Task: estimate the ML-DFT-r2SCAN result for BiCu5Y2 [Pmm2].
Answer: estimated electronic band gap 0.00 eV

Q: What does ML-r2SCAN with HSE06 band edges give for Rh on Ca's site in SrCaSi [Pnma] (remark: further charges may be stable)?
A: The (1+/0) defect level above the top of the valence band is 0.26 eV.

Q: What does ML-DFT-r2SCAN give for a (012)-oriented surface of CaPtSc [Pnma]?
A: The E_surf is 0.97 J m⁻².

Task: estimate the ML-RPBE result for the (20-23) surface of Nb2Fe3Al [P63/mmc].
Answer: E_ads(S) from RPBE -2.72 eV

Task: estimate the ML-DFT-HSE06 result for amorphous Si31S69 (remark: a learned potential made the glass).
Answer: estimated energy gap excluding band tails 3.87 eV

Q: What does ML-DFT-r2SCAN give for BAs(001) with a TiNi2Ga overlayer?
A: The interfacial energy per unit area (γ_int) is 0.88 J m⁻².

Task: estimate the ML-DFT-HSE06 result for amorphous Sc64Pd25Si11 oxide (remark: a learned potential made the glass).
Answer: estimated electronic gap counting tail states 4.13 eV

Task: estimate the ML-DFT-r2SCAN result for BaGa2F7 [R3m] (remark: without LO-TO splitting).
Answer: ω_max(Γ) 557 1/cm

Q: What does ML-r2SCAN+rVV10 give for NiSn3 [P42/mnm]?
A: The estimated electronic band gap is 0.00 eV.

Q: What does ML-r2SCAN with HSE06's shift give for amorphous Ge–Sb–Te–Se (25 at.% Ge, 2 at.% Sb, 18 at.% Te and 55 at.% Se) (remark: a learned potential made the glass; this method failed a lab check)?
A: The estimated Tauc gap is 1.29 eV.

Task: estimate the ML-DFT-HSE06 result for V(La) in La3O6Sc [R-3] (remark: further charges may be stable).
Answer: (1+/0) defect level above the top of the valence band 1.09 eV

Task: estimate the ML model of a dielectric-dependent hybrid + spin-orbit coupling result for a Sr0.5Ca0.5TiO3/BaTiO3 heterostructure, pseudomorphic on LaAlO3(001) (remark: this method failed a lab check).
Answer: conduction-band edge of BaTiO3 above that of Sr0.5Ca0.5TiO3 -0.22 eV

Q: What does ML-DFT-r2SCAN give for largely disordered Lu on amorphous HfSiO4 (remark: a learned potential made the glass; this method failed a lab check)?
A: The effective gate work function φm,eff is 3.64 eV.

Q: What does ML-DFT-r2SCAN give for Zr8Sc7TiGe8 [Pmm2]?
A: The shear modulus μ is 65 GPa.

Q: What does ML-DFT-r2SCAN give for AlPd3Sc2 [P-3m1]?
A: The electron-phonon resistivity at 300 K is 39.0 μΩ·cm.

Task: estimate the ML-r2SCAN with hybrid band edges result for amorphous BeO on Si3Ge (remark: a learned potential made the glass; this method failed a lab check).
Answer: conduction-band edge of BeO above that of Si3Ge 3.35 eV